Machine-learning estimates for possibly hypothetical materials (not simulated directly).

compound & symmetry & theory & result \\
\hline
tetragonal Ag$_{2}$Zn$_{9}$Al & P4/mmm, tetragonal & ML-r2SCAN meta-GGA & interband contribution to ε$_{2}$ at 1 eV 56 \\
orthorhombic ScIn$_{2}$Cu$_{6}$MoO$_{11}$ & Cmcm, orthorhombic & ML-r2SCAN meta-GGA & solar absorptivity of the opaque material 79.5 % \\